A fitted model's guesses for materials that may not exist (not calculations):

Crystal & Symmetry & System & Method & Remark & (0/-1) thermodynamic transition level above the valence band edge [eV] \\
\hline
GeBrF & Pna2$_1$ & Ge$_\text{F}$ & ML-HSE06 & further charges may be stable & 1.84 \\
TiO$_2$ (titanium oxide) & P4$_2$/mnm & vanadium substitutional on titanium & ML-HSE06 & further charges may be stable & 2.05 \\
AuAsS & Pca2$_1$ & Br$_\text{S}$ & ML-HSE06 & further charges may be stable & 0.70 \\
BaZn$_2$(AsO$_4$)$_2$ & P2$_1$/c & Ni$_\text{Zn}$ & ML-r²SCAN with HSE06 band edges & further charges may be stable & 4.84 \\
Ca$_3$ZrGe$_2$O$_9$ & P2$_1$/c & N$_\text{O}$ & ML-r²SCAN with HSE06 band edges & further charges may be stable & 2.20 \\
Ca$_2$Si$_3$S$_8$ & Ccce & Tl$_\text{Ca}$ & ML-HSE06 & further charges may be stable & 1.32 \\
Pb$_2$BiAuS$_4$ (lead bismuth gold sulfide) & Cm & Pb$_\text{Au}$ & ML-r²SCAN+rVV10 with HSE06 band edges & further charges may be stable & 1.21 \\
Sr$_3$P$_4$ (strontium phosphide) & Fdd2 & C$_\text{P}$ & ML-HSE06 & further charges may be stable & 1.24 \\